ML-RPBE predicts that the orthorhombic Ni2ZrSi (1 0 1) surface (#62) has an E_ads(S) from RPBE of -2.56 eV.

ML-RPBE gives the tetragonal CaThCr3Te5P (0 0 1) surface (#129) an adsorption energy of OOH calculated with the RPBE functional of 2.77 eV.

ML-r²SCAN predicts that the monoclinic La5Pt2O12 (0 0 1) surface (#12) has an Ead of C using r²SCAN of 3.49 eV.

ML-r²SCAN gives the hexagonal CaZnGe (0001) surface (#187) an Ead of H using r²SCAN of -0.48 eV.

ML-r²SCAN gives the (10-12) surface of TaNb3Al2 (P-3m1) a *OH adsorption energy ΔE from r2SCAN of -2.13 eV.

ML-r²SCAN predicts that the (100) surface of Hf4NiGa (P4/mcc) has an Ead of O using r²SCAN of -3.57 eV.

ML-RPBE gives the (100) surface of SmPt2Hf (Pnma) an E_ads(S) from RPBE of -2.44 eV.

an ML model of the study of adsorption in HSE06+D4 (starting from r²SCAN's structures) predicts that the (011) surface of Mn3Pd4Ge4 (Immm) has a HSE06+D4 adsorption energy of hydrogen of -0.25 eV.

ML-RPBE gives the tetragonal PbPd2O4 (1 0 1) surface (#88) an E_ads(O) from RPBE of 2.21 eV.

ML-RPBE gives the (10-11) surface of Rb3Au4 (P3m1) an E_ads(H) from RPBE of -0.02 eV.

an ML model of the study of adsorption in HSE06 (starting from r²SCAN's structures) predicts that the tetragonal NbRuRhSn (1 1 0) surface (#119) has an adsorption energy E_ads of S at the HSE06 level of -2.23 eV.

ML-RPBE gives the tetragonal YCrMnSi2 (1 1 2) surface (#119) an E_ads(N) from RPBE of -0.76 eV.

ML-RPBE gives the orthorhombic Mg4BaO5 (1 5 0) surface (#71) an E_ads(H) from RPBE of 0.73 eV.

ML-RPBE predicts that the orthorhombic Pt3Au2Cu2Ge4 (0 1 0) surface (#65) has an E_ads(O) from RPBE of 2.03 eV.

an ML model of the study of adsorption in HSE06 (starting from r²SCAN's structures) gives the (10-10) surface of PrCo3B4 (P63/m) an adsorption energy E_ads of S at the HSE06 level of -2.86 eV.

ML-r²SCAN gives the rhombohedral TiVO3 (11-20) surface (#161) an Ead of N using r²SCAN of -0.75 eV.

ML-r²SCAN predicts that the monoclinic PrIrSb2 (2 0 1) surface (#12) has a *CO adsorption energy ΔE from r2SCAN of -1.84 eV.

an ML model of the study of adsorption in HSE06 (starting from r²SCAN's structures) gives the orthorhombic YCuSnS3 (1 1 0) surface (#63) an energy of adsorption of CO from the Heyd–Scuseria–Ernzerhof (HSE06) functional of -0.38 eV.

ML-RPBE predicts that the (001) surface of Cu11Ru11Al20Te2 (P-4m2) has an E_ads(O) from RPBE of 1.78 eV.

ML-r²SCAN gives the monoclinic Ca5Ag2N2 (0 0 1) surface (#12) an Ead of H using r²SCAN of -0.83 eV.

ML-RPBE gives the trigonal NaLiIrCl6 (10-11) surface (#163) an E_ads(H) from RPBE of -0.30 eV.

an ML model of the study of adsorption in HSE06 (starting from r²SCAN's structures) predicts that the tetragonal Sc2Al2Ge2C (1 1 2) surface (#139) has an adsorption energy E_ads of C at the HSE06 level of 2.56 eV.

an ML model of the study of adsorption in HSE06 (starting from r²SCAN's structures) gives the triclinic PdHf2Te4 (0 1 -1) surface (#2) an energy of adsorption of CO from the Heyd–Scuseria–Ernzerhof (HSE06) functional of -0.84 eV.

ML-RPBE gives the orthorhombic Pt3Si (0 0 1) surface (#63) an adsorption energy of CO calculated with the RPBE functional of -1.44 eV.